Estimates, from a fitted model

Table. ML-estimated enthalpy of formation [eV atom⁻¹].
Ni₂SnSe₄, -0.41
Li₃CrF₆, -3.13
KP₄N₇, -0.61
As2Be3, -0.28
Ce₃PtO₈, -2.98
AuP₂, -0.13
NiSb3, -0.17
As₀.₈Lu₁.₂O₃, -2.90